Estimated by a model fitted to DFT

tetragonal Pt₂Si(100)/cubic HoHg(100) by surrogate r²SCAN+rVV10 -> interfacial work of separation 3.72 J/m2
cubic NdPt₂(110)/cubic BN(110) by surrogate r²SCAN+rVV10 (remark: this method failed a lab check: work of separation) -> interfacial work of separation 1.54 J/m2
orthorhombic Ag₂BaSnS₄(010)/tetragonal TlInSe₂(100) by surrogate r²SCAN+rVV10 -> interfacial work of separation 0.68 J/m2
Pnma IrSi(010) on P63/mmc WS2(0001) by surrogate r²SCAN+rVV10 (remark: this method failed a lab check: work of separation) -> interfacial work of separation 1.32 J/m2
orthorhombic Y₃Ge₅(001)/hexagonal CrSb(10-10) by surrogate r²SCAN+rVV10 -> interfacial work of separation 1.46 J/m2
tetragonal FePt(101)/monoclinic Ta₂O₅(110) by surrogate r²SCAN+rVV10 (remark: this method failed a lab check: work of separation) -> interfacial work of separation 0.94 J/m2
cubic ScB₁₂(111)/cubic YB₁₂(111) by surrogate r²SCAN+rVV10 -> interfacial work of separation 6.09 J/m2
P4/mbm Mo3B2(100) on Fm-3m Pb(111) by surrogate r²SCAN+rVV10 -> interfacial work of separation 2.39 J/m2
hexagonal Ru₇B₃(0001)/cubic Li(110) by surrogate r²SCAN+rVV10 -> interfacial work of separation 3.08 J/m2
Cu₃Au(111) deposited on RhSi(110) by surrogate r²SCAN+rVV10 (remark: this method has passed no lab check, and failed one on pairs that react) -> interfacial work of separation 2.79 J/m2
tetragonal NbGa₃(101)/orthorhombic Ni₂Ge(001) by surrogate r²SCAN+rVV10 -> interfacial work of separation 3.51 J/m2
Ni(001) deposited on β-silicon nitride-structured Si₃N₄(0001) by surrogate r²SCAN+rVV10 (remark: this method failed its lab check) -> interfacial work of separation 2.85 J/m2
cubic Ta(110)/cubic HgF₂(110) by surrogate r²SCAN+rVV10 (remark: this method failed a lab check: work of separation) -> interfacial work of separation 4.68 J/m2
tetragonal LaOF(100)/orthorhombic FeAs₂(101) by surrogate r²SCAN+rVV10 -> interfacial work of separation 0.87 J/m2
orthorhombic Pd₇Se₄(110)/orthorhombic PdSi(111) by surrogate r²SCAN+rVV10 -> interfacial work of separation 2.72 J/m2
rhombohedral Ni₃S₂(10-11)/cubic YPt₃(110) by surrogate r²SCAN+rVV10 -> interfacial work of separation 2.59 J/m2
tetragonal MoSi₂(001)/tetragonal ZrAl₃(101) by surrogate r²SCAN+rVV10 -> interfacial work of separation 3.08 J/m2
orthorhombic CaPtO₃(011)/trigonal ZrS₂(0001) by surrogate r²SCAN+rVV10 -> interfacial work of separation 0.7 J/m2
Fm-3m HfC(100) on I-42d CuInSe2(110) by surrogate r²SCAN+rVV10 (remark: this method failed a lab check: work of separation) -> interfacial work of separation 0.79 J/m2
orthorhombic PtGe₂(101)/tetragonal Sr₃Ti₂O₇(001) by surrogate r²SCAN+rVV10 (remark: this method failed a lab check: work of separation) -> interfacial work of separation 1.08 J/m2
rhombohedral ZnPtF₆(01-12)/tetragonal AgGaTe₂(110) by surrogate r²SCAN+rVV10 -> interfacial work of separation 0.4 J/m2
W(110) (Im-3m)/cubic InTe(111) by surrogate r²SCAN+rVV10 -> interfacial work of separation 2.34 J/m2
tetragonal RuO₂(110)/tetragonal Cr₅B₃(112) by surrogate r²SCAN+rVV10 -> interfacial work of separation 4.25 J/m2
cubic CdSe(110)/tetragonal CdZnTe₂(100) [zincblende (110)] by surrogate r²SCAN+rVV10 -> interfacial work of separation 0.87 J/m2